junction between β-(In0.125Ga0.875)2O3 and β-Al1.25In0.25Ga0.5O3 on β-Al1.25Ga0.75O3(010)
functional: an ML model of a dielectric-dependent hybrid with spin–orbit coupling
remark: this method failed a lab check
hole barrier from the first layer into the second: 0.15 eV

AgSbO3/KNbO3 on LaAlO3(001)
functional: an ML model of a dielectric-dependent hybrid with spin–orbit coupling
remark: this method failed a lab check
hole barrier from the first layer into the second: 0.76 eV